## largely disordered Au3Ga on amorphous Al2O3 with 2 O/nm² between them
ML-r2SCAN results
remark: a learned potential made the glass
unrelaxed work of separation: 2.04 J/m²

## a-Al2O3–crystalline Y3NbN4 interface
ML-r2SCAN results
remark: a learned potential made the glass
unrelaxed work of separation: 2.00 J/m²